{"formula": "CsSr3ThF12", "sg": "P31m", "xc": "ML-r2SCAN", "remark": "without LO-TO splitting", "highest phonon wavenumber at q = 0 (without LO–TO splitting) [1/cm]": 436}